formula  symmetry  method  estimated onset above band gap [eV]
Ra2CdF6  I4/mmm  ML-r²SCAN shifted to the HSE06 gap  0.890
Ca4ZnB2P2O13  R32  ML-r²SCAN shifted to the HSE06 gap  0.685
LiCaF3  Immm  ML-r²SCAN shifted to the HSE06 gap  0.173
Li<sub>5</sub>NaF<sub>6</sub>  R-3  ML-r²SCAN shifted to the HSE06 gap + spin-orbit coupling  0.094